Values estimated by a neural network.

film of monoclinic MgWO4 (010) on rhombohedral Zn2SiO4 (21-31) / ML-r2SCAN+rVV10 (remark: this method failed a lab check) / work of separation 1.1 J/m²
P6/mmm ThIr5(0001) on P42/mnm SnO2(100) / ML-r2SCAN+rVV10 (remark: this method failed a lab check) / work of separation 2.6 J/m²